compound & method & remark & ideal work of separation [J/m^2] \\
\hline
Cu(111)/OsB2(110) interface & ML-r2SCAN+rVV10 & this method failed a lab check & 3.5 \\
W(110)/MoO2(−101) interface & ML-r2SCAN+rVV10 & this method failed a lab check & 3.0 \\
Sr(111)/Nb2O5(100) interface & ML-r2SCAN+rVV10 & this method failed a lab check & 2.3 \\
La(111)/Y2Si2O7(111) interface & ML-r2SCAN+rVV10 & this method failed a lab check & 1.3 \\
K(110)/Pd-terminated PdCoO2(0001) interface & ML-r2SCAN+rVV10 & this method failed a lab check & 2.1 \\
Cd(0001) on MoO2(010) (tugarinovite structure) & ML-r2SCAN+rVV10 & this method failed a lab check & 0.6 \\
Ir(111)/KMgF3(110) interface & ML-r2SCAN+rVV10 & this method failed a lab check & 0.6 \\
La(001)/SrO-terminated SrTiO3(001) interface & ML-r2SCAN+rVV10 & this method failed a lab check & 1.5 \\